Calculated results with some random noise added

Q: What does approximate HSE06 give for the first-neighbour pair formed by substitutional Li on the Ga site and a single Ca atom replacing Ga in β-Ga2O3 (C2/m)?
A: The thermodynamic charge transition level (-1/-2) from the valence band is 2.71 eV.

Q: What does approximate r2SCAN give for the 0 state of diffusing O interstitials in SiC (3C) (remark: r2SCAN's barrier changed by +0.33 eV from the smaller supercell to the larger, so it may not be converged in the cell's size)?
A: The migration barrier (in all three dimensions) is 2.77 eV.

Q: What does approximate HSE06 give for a nearest-neighbor pair of a missing O atom and N at an O site in monoclinic HfO2 (remark: N_O–v_O(+6) may not be converged; the host may rearrange around N_O–v_O(+5))?
A: The ε(+6/+5) − E_V is 0.85 eV.

Q: What does approximate HSE06 give for substitutional Ca on the Al sublattice next to Si replacing an Al atom in α-Al2O3?
A: The stabilization energy of the pair in Ca_Al(-1) + Si_Al(+1) → Ca_Al–Si_Al(0) is 0.75 eV.